Machine-learning estimates for real and hypothetical materials (not first-principles results)

ML-r2SCAN predicts that Y2TaCr3FeP in #107 has a ρλ figure of merit along the worst transport axis of 78 ×10⁻¹⁶ Ω m².

ML-r2SCAN predicts that MnGaAu6 in C2/m has a ρλ figure of merit along the worst transport axis of 15.1 ×10⁻¹⁶ Ω m².

ML-r2SCAN predicts that La3Mg2Zr2Ir3Au9 in #115 has a ρλ figure of merit along the worst transport axis of 28.1 ×10⁻¹⁶ Ω m².

ML-r2SCAN gives Ca3Pd3Ru in #63 a ρλ figure of merit along the worst transport axis of 43.4 ×10⁻¹⁶ Ω m².

ML-r2SCAN gives Y5AgGa4 in #123 a ρλ figure of merit along the worst transport axis of 46.2 ×10⁻¹⁶ Ω m².

ML-r2SCAN gives LaSc2Sn4Zn in #166 a ρλ figure of merit along the worst transport axis of 35.6 ×10⁻¹⁶ Ω m².

ML-r2SCAN predicts that Hf2CaTaLa in #123 has a ρλ figure of merit along the worst transport axis of 24.5 ×10⁻¹⁶ Ω m².

ML-r2SCAN predicts that CaCo6Se8 in P63/mcm has a ρλ figure of merit along the worst transport axis of 92 ×10⁻¹⁶ Ω m².